Output of a DFT surrogate for real and hypothetical materials (not simulated directly):

Formula  Space group  System  Functional  Result
BaCoPdGe2  I-4m2  -  ML-r²SCAN  Poisson coefficient 0.27
TiScMnO₅  P2₁/m  -  ML-r2SCAN+U  cell volume per atom 12 Å^3/atom
HgCa₂F₅  C2/c  -  ML-r²SCAN  Young's modulus (Y) 59 GPa
U₅Te₂S₃O₅  Ibam  -  ML-r²SCAN  luminous transmittance T_lum for a 10 nm thin film 55 %
MgGaLa₂  Amm2  -  ML-r²SCAN  ρ0 × λ 27 ×10⁻¹⁶ Ω m²
CuMn2(PS4)3  P-1  -  ML-r2SCAN+U shifted to the HSE06 gap  energy at which direct absorption first reaches 10 per micrometre 1.4 eV
La₂ZnO₄  Imma  -  ML-r2SCAN shifted to the HSE06 gap  birefringence value (Δn) at λ = 589 nm 0.05
ZnBe3Te4  P3m1  -  ML-r2SCAN+rVV10  highest LO phonon frequency at Γ 513 cm⁻¹
YKO₂  R3̄m  300 K  ML-r²SCAN  cutoff frequency for 90% of the phonon heat transport 212 cm⁻¹
KH₂S₃  P1̄  -  ML-r2SCAN+rVV10  magnetic moment per atom 0.00 μ_B/atom
V₅CdAg₄O₁₅Br  P4  -  ML-r²SCAN  max. coupling kt² 7.5 %
ordered HgSe₀.₂₅S₀.₇₅  Pmn2₁  -  ML-r²SCAN  F_vib(600 K) -242 meV atom⁻¹